hexagonal ordered NbTe0.5Se1.5 (P-6m2, No. 187) was studied in ML-r²SCAN+rVV10, where its reflectance (650 nm) equals 34.6 %.
tetragonal Sr2MnPd7P3 (I-4m2, No. 119) was studied in ML-DFT-r2SCAN, where its resistivity times mean free path along best axis equals 17.3 ×10⁻¹⁶ Ω m².
Y2Sr (I4/mcm) was studied in ML-DFT-r2SCAN, where its interband ε2 (0.5 eV) equals 45.2.
Within ML-r²SCAN+rVV10, a Cu(001) coating on MgAl2O4(001) is found to have a spacing of 2.33 Å.